Estimated by a model fitted to DFT

[surrogate r2SCAN+rVV10] Nb (110)/MnPt (101) interface: work of separation = 4.1 J/m²